Surrogate-model predictions

Compound, Method, Remark, Work of separation [J/m²]
Al4C3 (0001) [R-3m] with a Co2MnSn (111) [Fm-3m] overlayer, estimated r2SCAN+rVV10, this method failed a lab check: work of separation, 2.39
P4/mmm MnIr(110) on P63/mcm Ti5Si3(0001), estimated r2SCAN+rVV10, -, 4.31
Pt3Sn (111) coating on NbSi2 (0001), estimated r2SCAN+rVV10, "this method has passed no lab check, and failed one on pairs that react", 3.78
Sc2O2S (0001) [P63/mmc] with a Rb2SnCl6 (111) [Fm-3m] overlayer, estimated r2SCAN+rVV10, -, 0.33
P63/mmc Ru(10-10) on P4/nmm ZrS(001), estimated r2SCAN+rVV10, -, 2.54
R-3m Al4C3(0001) on F-43m GaSb(111)A, estimated r2SCAN+rVV10, -, 0.5
Hf2N2S (01-11) [P-3m1] with a TmMg (110) [Pm-3m] overlayer, estimated r2SCAN+rVV10, this method failed a lab check: work of separation, 2.03
Pm-3m TbZn(110) on Pm-3m AuZn(111), estimated r2SCAN+rVV10, -, 2.71
TaN (10-10) [P-62m] with a Ta2N (10-10) [P-31m] overlayer, estimated r2SCAN+rVV10, -, 4.96
Fd-3m PrMg2(100) on Fd-3m NdMg2(100), estimated r2SCAN+rVV10, -, 2.26
Cu3Au (100) [Pm-3m] with a ZrSiSe (001) [P4/nmm] overlayer, estimated r2SCAN+rVV10, -, 1.52
Na (110) [Im-3m] with a SrMg (100) [Pm-3m] overlayer, estimated r2SCAN+rVV10, -, 0.74
Pm-3m ScAl3(100) on P4/nmm BaHCl(001), estimated r2SCAN+rVV10, this method failed a lab check: work of separation, 0.31
Sb (0001) coating on ZnO (11−20), estimated r2SCAN+rVV10, this method failed a lab check: a work of adhesion's change between two substrates, 0.55
Cr(110) on GeO2(100) (rutile structure), estimated r2SCAN+rVV10, this method failed a lab check: a work of adhesion's change between two substrates, 3.62
KErS2 (10-14) [R-3m] with a Tl (0001) [P63/mmc] overlayer, estimated r2SCAN+rVV10, this method failed a lab check: work of separation, 0.53
P-4m2 AlInP2(001) [zincblende (100)] on P43212 ZnP2(001), estimated r2SCAN+rVV10, -, 0.84
K2O (110) [Fm-3m] with a DyNiSb (110) [F-43m] overlayer, estimated r2SCAN+rVV10, -, 1.82
I4/mcm TiSb2(110) on Pm-3m FeNi3(111), estimated r2SCAN+rVV10, -, 2.98
LaNbO4 (010) [C2/c] with a MgAu (111) [Pm-3m] overlayer, estimated r2SCAN+rVV10, this method failed a lab check: work of separation, 0.86
Fm-3m Pt(111) on P-3m1 Ag2BaS2(0001), estimated r2SCAN+rVV10, this method failed a lab check: work of separation, 1.59
IrGe (101) [Pnma] with a Ti5Si3 (10-11) [P63/mcm] overlayer, estimated r2SCAN+rVV10, -, 4.23
K2O (111) [Fm-3m] with a Ca (111) [Fm-3m] overlayer, estimated r2SCAN+rVV10, this method failed a lab check: work of separation, 0.26
MgGeN2 (010) [Pna21] with a CdP2 (100) [Pna21] overlayer, estimated r2SCAN+rVV10, -, 1.4
Cmcm AgCuS(010) on P4/nmm PrOI(001), estimated r2SCAN+rVV10, -, 0.29
BaAgSb (0001) [P63/mmc] with a Pt3Si (11-1) [C2/m] overlayer, estimated r2SCAN+rVV10, this method failed a lab check: work of separation, 1.08
HfTe3 (001) [P21/m] with a Pd3Te2 (010) [Cmcm] overlayer, estimated r2SCAN+rVV10, -, 0.99
MoO2 (001) [P42/mnm] with a VTc (100) [Pm-3m] overlayer, estimated r2SCAN+rVV10, -, 3.86
CuGaTe2 (110) [I-42d] with a KHoS2 (10-14) [R-3m] overlayer, estimated r2SCAN+rVV10, -, 0.48
Ta (110) coating on WC-terminated W2C (110), estimated r2SCAN+rVV10, "this method has passed no lab check, and failed one on pairs that react", 5.16
Cmcm ScSi(111) on I-42d CuAlSe2(101), estimated r2SCAN+rVV10, this method failed a lab check: work of separation, 1.11
TiN (001) coating on Li3PO4 (010), estimated r2SCAN+rVV10, this method failed a lab check: a work of adhesion's change between two substrates, 0.69